{"compound": "MnRh2", "space_group": "Cmcm", "method": "ML-r²SCAN", "heat of formation [eV atom⁻¹]": -0.3}
{"compound": "Mn in the Cu matrix (T = 700 K)", "method": "ML-r²SCAN", "GB segregation free energy [eV]": -0.2}
{"compound": "Cs2NaAlSn2", "space_group": "#72", "system": "(010) facet", "method": "ML-r²SCAN", "surface energy γ [J m-2]": 0.1}
{"compound": "YAlCo", "space_group": "#12", "method": "ML-r²SCAN", "estimated band-gap energy [eV]": 0.0}
{"compound": "V3Re7Rh2W2", "space_group": "#164", "method": "ML-r²SCAN", "shear elastic modulus [GPa]": 148}
{"compound": "P2S3 (diphosphorus trisulfide)", "space_group": "#14", "system": "phosphorus monovacancy", "method": "ML-r2SCAN+rVV10 with HSE06 band edges", "remark": "further charges may be stable", "(+/0) donor level above the valence band [eV]": 1.1}
{"compound": "Fm-3m Au(111) on Pnma ScAlO3(100)", "method": "ML-r2SCAN+rVV10", "remark": "this method failed a lab check", "work per unit area to separate the interface into two free surfaces [J m-2]": 0.8}
{"compound": "Pd2NbS3", "space_group": "P21/m", "method": "ML-r2SCAN+rVV10", "bulk modulus B [GPa]": 51}
{"compound": "Sc3RhPd2Sn3", "space_group": "#2", "method": "ML-r²SCAN", "Drude plasma frequency [eV]": 2.7}
{"compound": "NbAsO5 (niobium oxide arsenate)", "space_group": "#15", "system": "(110) facet", "method": "ML-r²SCAN", "ionization potential (IP) [eV]": 9.0}
{"compound": "diamond (carbon)", "system": "substitutional aluminum atom", "method": "ML-r²SCAN", "remark": "further charges may be stable", "(0/-) acceptor level above the valence band [eV]": 1.1}
{"compound": "interface between Ta3Pt and ZrO2", "method": "ML-r²SCAN", "remark": "a learned potential made the glass; this method failed a lab check", "Φm,eff [eV]": 4.0}
{"compound": "single-layer MoSSe (S side down)/Ru (10-11) interface", "method": "ML-r2SCAN+rVV10", "work of adhesion W_adh for rigid separation [J m-2]": 1.8}
{"compound": "glassy AlSiYLaOxNy (Al:Si:Y:La = 57:34:5:4, O:N = 54:46)", "method": "ML-r²SCAN", "remark": "a learned potential made the glass", "static relative permittivity": 10}
{"compound": "Mg4ZrN4", "space_group": "#2", "system": "aluminum replacing zirconium", "method": "ML-r2SCAN with HSE06 band edges", "remark": "further charges may be stable", "(0/-) acceptor level above the valence band [eV]": 0.8}
{"compound": "CoTaWO6", "space_group": "#102", "system": "neutral oxygen monovacancy, O-rich conditions", "method": "ML-r²SCAN", "formation energy E_f [eV]": 5.5}